Rough figures, taken from calculations and perturbed at random

beta-SiC, N on C's site next to a vacancy of C
functional: approximate HSE06
thermodynamic charge transition level (+3/+2) from the valence band: 1.14 eV

alpha-Al2O3, hafnium substituting for aluminum next to zinc at an aluminum site
functional: approximate HSE06
complex binding energy, Hf_Al(0) + Zn_Al(-1) → Hf_Al–Zn_Al(-1): -0.06 eV

monoclinic ZrO2 (P21/c), substitutional N on the O sublattice next to a vacancy on the O site
functional: approximate HSE06
thermodynamic charge transition level (+4/+1) from the valence band: 1.25 eV

alpha-quartz SiO2 (P3221), Hf occupying one Si site next to interstitial O
functional: approximate HSE06
binding energy of the complex formed via Hf_Si(0) + O_i(0) → Hf_Si–O_i(0): 0.16 eV

bixbyite In2O3, W_In-Zn_In complex
functional: approximate HSE06
pair binding energy at total charge +2: 1.46 eV

hexagonal La2O3 (P-3m1), F substituting for O paired with an extra, interstitial O atom
functional: approximate HSE06
remark: the host may rearrange around F_O–O_i(+2); the host may rearrange around F_O–O_i(+1)
transition level for +2/+1 relative to the VBM: 0.19 eV

wurtzite GaN, F on N's site next to Fe on Ga's site
functional: approximate HSE06
energy lowering upon pairing, F_N(+2) + Fe_Ga(-1) → F_N–Fe_Ga(+1): 1.76 eV

Hf0.5Zr0.5O2 in hafnia's polar orthorhombic form, with Hf and Zr in alternate (001) planes, Na interstitial [+1]
functional: approximate r2SCAN
migration energy (along [1 0 0]): 1.84 eV

monoclinic HfO2, nearest-neighbour pair of substitutional Ba on the Hf site and the Lu-on-Hf substitution
functional: approximate HSE06
binding energy (positive if they attract) (Fermi level at mid-gap): -0.7 eV

crystalline InGaZnO4, with Ga and Zn ordered in rows, nearest-neighbor pair of a Zn atom occupying a Ga site and a Li_Zn substitution
functional: approximate HSE06
binding energy for Li_Zn(-1) + Zn_Ga(0) → Li_Zn–Zn_Ga(-1): 0.21 eV

wurtzite AlN (P63mc), Zn on the Al sublattice and a vacancy on the N sublattice on neighbouring sites
functional: approximate HSE06
transition level above valence band (+1/0): 1.39 eV

silicon, Mn_i interstitial
functional: approximate HSE06
E_C − ε(+2/+1): 0.49 eV

cubic Y2O3, nearest-neighbor pair of a missing Y atom and Zr at an Y site
functional: approximate HSE06
remark: the host may rearrange around Zr_Y–v_Y(+1)
energy lowering upon pairing, Zr_Y(+1) + v_Y(0) → Zr_Y–v_Y(+1): 0.55 eV

wurtzite ZnO, Au interstitial in charge state +1
functional: approximate HSE06
rate-limiting migration barrier (in all three dimensions): 0.87 eV

hafnon, HfSiO4, complex of a Ti atom occupying a Hf site and a Si vacancy
functional: approximate HSE06
remark: Ti_Hf–v_Si(-4) may not be converged; Ti_Hf–v_Si can rearrange into a lower defect; v_Si(-4) may not be converged; v_Si can rearrange into a lower defect
pair binding energy at total charge -4: 0.73 eV

α-quartz GeO2, vacancy on the Ge sublattice paired with one Si atom in place of a host Ge atom at nearest-neighbour distance
functional: approximate HSE06
remark: Si_Ge–v_Ge(0) has rearranged away from the named sites; the host may rearrange around Si_Ge–v_Ge(0); Si_Ge–v_Ge can rearrange into a lower defect; v_Ge can rearrange into a lower defect
binding energy (positive if they attract) (between neutral defects): -0.08 eV

rock-salt MgO, vacancy left by a missing O atom and the Ga-on-Mg substitution side by side
functional: approximate HSE06
binding energy in the neutral charge state: 1.2 eV

Cu, Ru_Cu–V_Cu complex, fcc
functional: approximate r2SCAN
migration barrier (in all three dimensions): 1.64 eV

rhombohedral LaAlO3 (R-3c), nearest-neighbor pair of a H_i interstitial and a N atom occupying an O site
functional: approximate HSE06
+5/+4 level relative to the VBM: 0.45 eV

BAs, Ru in interstitial configuration in charge state 0, zinc-blende, unpaired electrons: 2
functional: approximate HSE06
migration barrier (in all three dimensions): 1.95 eV

cubic BN, Mg_B-V_B complex
functional: approximate HSE06
remark: Mg_B–v_B can rearrange into a lower defect
energy of the -2/-3 transition above the valence band top: 2.88 eV

zinc-blende SiGe, first-neighbour pair formed by an empty Ge lattice site and a vacancy left by a missing Si atom, an ordered alloy
functional: approximate HSE06
remark: v_Ge–v_Si(0) can rearrange into a lower defect; v_Ge–v_Si can rearrange into a lower defect; v_Ge(0) can rearrange into a lower defect
charge-neutral pair binding energy: 1.44 eV

diamond (C), Si_C-V_C pair
functional: approximate HSE06
fixed-charge binding energy for Si_C(0) + v_C(+1) → Si_C–v_C(+1): 4.48 eV

tetragonal SrTiO3, Ga atom at an interstitial site in charge state +3
functional: approximate r2SCAN
migration barrier (in all three dimensions): 0.86 eV